README: all listed values are machine-learned estimates of what the stated method would give and should not be cited as calculations or measurements. Some random noise has been added.

We consider the Ca_Si–C_i complex in zinc blende Si0.5Ge0.5 (long-range-ordered alloy), for which the surrogate HSE06 binding energy of the complex for neutral defects (positive means attraction) is 1.8 eV.
Based on surrogate HSE06, the pairing energy for neutral defects (isolated defects minus complex) for the complex formed by a substitutional Br atom and a substitutional Y atom in α-Ge is estimated at 3.3 eV.
Note that the surrogate HSE06 association energy (energy released on pairing) for neutral defects for a vacancy of Si next to Be on Si's site in diamond cubic Si (Fd-3m) is 2.1 eV.
The surrogate HSE06 functional places the binding energy of the complex (> 0 is attractive) for neutral pair from neutral constituents for a Ru–S defect pair (Ru_Si–S_Si) in zinc-blende SiGe (atomically ordered alloy) at 2.1 eV.
For the association energy (> 0 is attractive) for neutral pair from neutral constituents for the ruthenium-lithium pair (Ru_i–Li_Ge) in zinc-blende SiGe (F-43m, atomically ordered alloy), the surrogate HSE06 value is about 2.7 eV.
Based on surrogate HSE06, the E_bind for neutral pair from neutral constituents (positive = bound) for a pair made of a substitutional Mo impurity and a substitutional Ti impurity (Mo_Ge–Ti_Ge) in Ge is estimated at 0.9 eV.
Density functional theory with surrogate HSE06 puts the stepwise interstitial binding energy for a single Mo interstitial added to a single Al3V defect in diamond-cubic germanium (Fd-3m) (remark: all defects neutral) at about 2.1 eV.
Surrogate HSE06 interstitial binding energy (relative to the existing neutral cluster and a distant neutral interstitial, positive if bound) for a vacancy whose nearest neighbours include three Bi in diamond-cubic Ge (Fd-3m) after capturing a single Ti interstitial: 1.4 eV.
